* TaPNCl₇ (No. 14): ML-r2SCAN+rVV10 hole effective mass 12.5 m_0